Read every value below as a machine-learned estimate of what the stated method would give, not as a calculation or measurement. Some random noise has been added.

When substitutional Ge at the interface of Si(001) with an overlayer of Ca (remark: an idealized interface) is treated with ML-predicted r2SCAN, the energy of segregation (dopant at the optimal interface site minus dopant in the semiconductor) is -0.40 eV.
Checked the ML-predicted HSE06 total cluster binding energy for a complex of one vacancy and two Se and two Mg on adjoining lattice sites in silicon (remark: all defects neutral) and got 8.2 eV.
The binding energy (drop in energy from two distant neutral defects to one neutral pair) that ML-predicted HSE06 assigns to the 1NN complex of Sc at a site normally held by Ge with Ru at a site normally held by Ge in SiGe, ordered as zinc blende (the real alloy is random) is about 0.9 eV.
The ML-predicted HSE06 value of the pair binding strength (energy by which the neutral pair lies below its separate neutral constituents) for Br on a host lattice site and W at a site normally held by Ge side by side in Ge is 1.8 eV.
In ML-predicted HSE06, the cumulative binding energy associated with a vacancy whose nearest neighbours include one N and one Te in germanium (remark: all defects neutral) is 3.92 eV.
Density functional theory with ML-predicted HSE06 puts the pair binding energy (energy of the isolated neutral defects minus that of the neutral pair) for an extra Cr atom between lattice sites directly beside one F atom in place of a host P atom in zinc-blende GaP at 1.99 eV.
What does ML-predicted r2SCAN+rVV10 give for the relaxed separation work (lower of the values for leaving the impurity on the film or on the substrate) of La(111) deposited over a sheet density of 7.5e14 S atoms per cm² on B-ended CuAl2-type Ta2B(001) (remark: this method has passed no lab check, and failed one on pairs that react)? 1.1 J/m².
System: one vanadium atom in an interstitial position next to one Sn atom in place of a host W atom in bulk 2H-WS2; functional: ML-predicted HSE06; binding energy (separated minus paired, all defects neutral): about 1.75 eV.
The ML-predicted HSE06 number for the binding energy of interstitial B as a nearest neighbour of a single C interstitial in zinc-blende BAs (remark: all defects neutral) is 3.23 eV.
With the ML-predicted HSE06 functional, the pair stabilization energy (energy saved by combining two neutral defects into a neutral complex) for a pair of adjacent defects in anatase TiO2 comprising an interstitial vanadium atom and the Ta_i defect works out to -0.4 eV.
